Machine-learning estimates for known or invented materials

Compound & Theory & Remark & Ideal work of separation [J/m^2] \\
\hline
FeGeI3 homobilayer & ML-r2SCAN+rVV10 & this method failed a lab check & 0.216 \\
Cr2Ag2O5(OH)4 homobilayer & ML-r2SCAN+rVV10 & this method failed a lab check & 0.469 \\
CdHg2O2Cl2 homobilayer & ML-r2SCAN+rVV10 & this method failed a lab check & 0.384 \\
Sr2CdO2Br2 homobilayer & ML-r2SCAN+rVV10 & this method failed a lab check & 0.319 \\
TaC4O4F(H2O)2 homobilayer & ML-r2SCAN+rVV10 & this method failed a lab check & 0.377 \\
CaCl2O4 homobilayer & ML-r2SCAN+rVV10 & this method failed a lab check & 0.309 \\
bilayer CuC2NH2Rh & ML-r2SCAN+rVV10 & this method failed a lab check & 0.405 \\
VTe5 homobilayer & ML-r2SCAN+rVV10 & this method failed a lab check & 0.314 \\
PdCO3 homobilayer & ML-r2SCAN+rVV10 & this method failed a lab check & 0.387 \\
bilayer CrO2 & ML-r2SCAN+rVV10 & this method failed a lab check & 0.469 \\
(IO)2SO4 homobilayer & ML-r2SCAN+rVV10 & this method failed a lab check & 0.266 \\
bilayer ThNI & ML-r2SCAN+rVV10 & this method failed a lab check & 0.277 \\